Note: every value here is a machine-learned estimate of the named method's result; none was calculated or measured. Some random noise has been added.

Checked the ML-HSE06 pair dissociation energy (energy needed to split the neutral pair into isolated neutral defects) for a complex of Ag at an interstitial site and Se substituting for O at nearest-neighbour separation in LaAlO3 and got about 0.6 eV.
We report the ML-HSE06 pair binding energy for a defect pair in SiGe, ordered as zinc blende (the real alloy is random) with one Co atom in place of a host Si atom next to the B_Si substitutional defect (remark: all defects neutral) as 0.1 eV.
For a system consisting of Er2Pt on Si(001) with substitutional Te on the Si site at the interface (remark: an idealized interface), the ML-r2SCAN interface segregation energy (referenced to the dopant inside the semiconductor, negative if the best interface site attracts it) is -2.81 eV.
If ML-r2SCAN is used for a substitutional Ge atom at the junction of Re and Si(001) (remark: an idealized interface), the resulting segregation energy is 0.02 eV.
For substitutional Ta on the Sr site immediately neighbouring one Cr atom in place of a host Ti atom in tetragonal SrTiO3, the ML-HSE06 pair binding energy (neutral charge states, negative if unbound) is about 2.8 eV.
In this work, the interfacial work of separation (both surfaces relaxed, impurity retained by the one that binds it more strongly) for Rh(001) on B-ended NbB2(0001) (aluminium diboride structure) with H at an areal density of 10.3 nm^-2 trapped beneath the film (remark: not checked against measurements) at the ML-r2SCAN level is about 3.0 J/m2.
The ML-HSE06 data give the binding energy (drop in energy from two distant neutral defects to one neutral pair) for β-Ga2O3 containing the In_Ga substitutional defect and a single Hf atom replacing Ga as nearest neighbours as 0.80 eV.
With the ML-r2SCAN functional, the relaxed adhesion energy (work per area to split the interface, minimized over which surface keeps the impurity) for CuPd(110) on rock salt-type VN(001) with O at an areal density of 13.3 nm^-2 where the two meet (remark: not checked against measurements) works out to about 0.2 J/m2.
Method: ML-HSE06; property: pair binding strength (energy by which the neutral pair lies below its separate neutral constituents); structure: one Li atom in place of a host Zr atom directly beside the Zn_i defect in HfZrO4 (Pc); value: 6.76 eV.
The pair binding strength (energy by which the neutral pair lies below its separate neutral constituents) that ML-HSE06 assigns to a defect pair in ZrSiO4 with a vacancy left by a missing Si atom next to Mg occupying one Zr site is 2.6 eV.
With the ML-r2SCAN functional, the segregation energy (dopant energy at the best interface site minus that inside the semiconductor) for interstitial H at the boundary between Ge(111) and a film of Mo3Si (remark: an idealized interface) works out to about -0.90 eV.
